Wherever a method is named below, the value is a machine-learned estimate of what it would give, not a calculation or measurement. Some random noise has been added.

The ML-predicted r²SCAN functional places the relaxed adhesion energy (work per area to split the interface, minimized over which surface keeps the impurity) for Ru(0001)/LiF(001) with S at 0.57 monolayer coverage between film and substrate (remark: not checked against measurements) at about 0.1 J/m^2.
System: the TiN(001)/ε-TaN-structured TaN(10-11) stack with O at 6.0 atoms per nm² between the layers (remark: this method has passed no lab check, and failed one on pairs that react); functional: ML-predicted r2SCAN+rVV10; separation energy per unit area (after relaxation, impurity kept on the side that minimizes the energy): about 0.9 J/m^2.
In the ML-predicted r2SCAN+rVV10 description of a layer of Ag(111) on a substrate of Ti5Si3(10-10) with a sheet density of 1.4e15 O atoms per cm² sandwiched between them (remark: this method has passed no lab check, and failed one on pairs that react), the relaxed work of separation is 0.6 J/m^2.
For an interface holding a sheet density of 9.4e14 O atoms per cm² between TiN(001) and MgO(110) (remark: not checked against measurements), the relaxed work of separation expected from ML-predicted r²SCAN is 0.62 J/m^2.
Using ML-predicted r2SCAN+rVV10, we find that the relaxed work of adhesion for the Fe(110)/NaCl(110) stack with C at an areal density of 9.1 nm^-2 between the layers (remark: this method failed a lab check: a work of adhesion's change between two substrates) is 0.8 J/m^2.
With the ML-predicted r2SCAN+rVV10 functional, the work of separation for an interface holding S at a coverage of 0.85 ML between Ir(111) and corundum-structured In2O3(0001) (remark: this method failed a lab check: a work of adhesion's change between two substrates) works out to 0.6 J/m^2.
We consider tetragonal zirconia-structured HfO2(101) covered first with 5.4 atoms/nm² of S and then with Cr(110) (remark: not checked against measurements), for which the ML-predicted r²SCAN film-substrate work of separation (including relaxation, with the impurity remaining on the surface where it is more stable) is 0.54 J/m^2.
Evaluating the relaxed separation work for a layer of In(101) on a substrate of N-ended Ta2N(-12-11) with F impurities at 6.9e14 cm⁻² sandwiched between them (remark: this method has passed no lab check, and failed one on pairs that react) with ML-predicted r2SCAN+rVV10 gives 0.67 J/m^2.
For Pt(111) on α-cristobalite-structured SiO2(001) with C at a dose of 3.5e14 cm^-2 between them (remark: not checked against measurements), the impurity-modified work of separation at the ML-predicted r²SCAN level of theory is 1.63 J/m^2.
This section concerns the Au(111)/TiN(110) junction incorporating Cl at 1/2 monolayer coverage (remark: this method has passed no lab check, and failed one on pairs that react), whose work of separation (relaxed separated slabs minus the joined interface, per unit area, with the impurity on its preferred side) in ML-predicted r2SCAN+rVV10 is 0.4 J/m^2.
Property: interfacial work of separation (both surfaces relaxed, impurity retained by the one that binds it more strongly); system: Mo(110) on N-ended Ta2N(11-21) with H at 0.44 monolayer coverage between them (remark: this method has passed no lab check, and failed one on pairs that react); ML-predicted r2SCAN+rVV10 value: 3.0 J/m^2.
Modelling the Al(111)-on-HfC(110) interface carrying P at a dose of 5.5e14 cm^-2 (remark: this method has passed no lab check, and failed one on pairs that react) with ML-predicted r2SCAN+rVV10, one finds that the relaxed work of separation (cost per unit area of detaching the film, with the impurity on the more favourable face) is 2.1 J/m^2.
Using ML-predicted r2SCAN+rVV10, we find that the relaxed separation energy per unit area for the Sn(100)/PtSi(111) interface after the addition of N impurities at 2.3e14 cm⁻² (remark: this method has passed no lab check, and failed one on pairs that react) is 1.8 J/m^2.
With the ML-predicted r²SCAN functional, the relaxed separation energy per unit area for Fe(110) on Al-ended LiAlO2(101) with 13.2 atoms of H per square nanometre between them (remark: not checked against measurements) works out to 1.1 J/m^2.
When Nb(110) on LiF(110) with S at 3.0 atoms per nm² where the two meet (remark: this method failed a lab check: a work of adhesion's change between two substrates) is treated with ML-predicted r2SCAN+rVV10, the relaxed adhesion energy (work per area to split the interface, minimized over which surface keeps the impurity) is 0.59 J/m^2.
Here the relaxed work of separation (cost per unit area of detaching the film, with the impurity on the more favourable face) for the TiN(001)/Hf-ended HfB2(0001) interface with 7.8e14 atoms/cm² of H (remark: this method has passed no lab check, and failed one on pairs that react) is given by ML-predicted r2SCAN+rVV10 as 1.5 J/m^2.
[ML-predicted r2SCAN+rVV10] The work of adhesion (energy per area to part the interface into relaxed surfaces, leaving the impurity where the energy is lower) for Si-ended Mo3Si(110) coated with Pb(001), with Si at a coverage of 0.56 ML at the boundary (remark: this method has passed no lab check, and failed one on pairs that react) is about 0.9 J/m^2.
